{"formula": "Ti8CoCu3", "sg": "P4/mmm", "xc": "ML-r²SCAN, quasi-harmonic to first order", "mean linear thermal expansion coefficient at 300 K from r2SCAN [ppm/°C]": 9.2}